Machine-learning estimates, not calculations

## P63/mmc Tb(10-10) on Pm-3m FeCo(110)
ML-estimated r2SCAN+rVV10 results
work of interfacial separation: 3.8 J/m²

## tetragonal MoO2(100)/IrGe(011) junction
ML-estimated r2SCAN+rVV10 results
work of interfacial separation: 1 J/m²

## I4/mmm TiGa3(101) on Fm-3m Rh(110)
ML-estimated r2SCAN+rVV10 results
work of interfacial separation: 5 J/m²

## Ta2AlC(0001)/RbAlF4(100) junction
ML-estimated r2SCAN+rVV10 results
remark: this method failed a lab check: work of separation
work of interfacial separation: 0.8 J/m²